Im-3m V(110) on Pnma SrZnO2(001)
functional: ML-r²SCAN+rVV10
remark: this method failed a lab check
work of separation (WoS): 3.01 J m-2

cubic Li2Se(110)/cubic TiNiSn(100)
functional: ML-r²SCAN+rVV10
remark: this method failed a lab check
work of separation (WoS): 1.29 J m-2

trigonal Ti2O(01-11)/A15 W(110)
functional: ML-r²SCAN+rVV10
remark: this method failed a lab check
work of separation (WoS): 4.42 J m-2

orthorhombic Ni2Si(001)/rhombohedral ScCl3(0001)
functional: ML-r²SCAN+rVV10
remark: this method failed a lab check
work of separation (WoS): 0.32 J m-2

orthorhombic Ag3Sn(100)/tetragonal CuGaSe2(101)
functional: ML-r²SCAN+rVV10
remark: this method failed a lab check
work of separation (WoS): 0.78 J m-2

Fm-3m GdSb(100) on Pm-3m YAg(110)
functional: ML-r²SCAN+rVV10
remark: this method failed a lab check
work of separation (WoS): 1.55 J m-2

tetragonal TaO2(110)/cubic GaSb(110)
functional: ML-r²SCAN+rVV10
remark: this method failed a lab check
work of separation (WoS): 0.75 J m-2

tetragonal MgF2(100)/tetragonal Ti5Si4(100)
functional: ML-r²SCAN+rVV10
remark: this method failed a lab check
work of separation (WoS): 1.07 J m-2

Pm-3m YAg(110) on R-3c LaCuO3(10-14)
functional: ML-r²SCAN+rVV10
remark: this method failed a lab check
work of separation (WoS): 5.57 J m-2

tetragonal BaCu2O2(001)/hexagonal Li3P(0001), fit 4
functional: ML-r²SCAN+rVV10
remark: this method failed a lab check
work of separation (WoS): 1.56 J m-2

tetragonal MnIr(110)/rhombohedral MoSe2(0001)
functional: ML-r²SCAN+rVV10
remark: this method failed a lab check
work of separation (WoS): 1.38 J m-2

cubic TiW(111) [bcc (111)]/trigonal GeO2(10-10)
functional: ML-r²SCAN+rVV10
remark: this method failed a lab check
work of separation (WoS): 4.57 J m-2